Crystal	Symmetry	Theory	Predicted energy gap [eV]
titanium nitride (Ti29N35)	P-1	ML-OFR2	0.0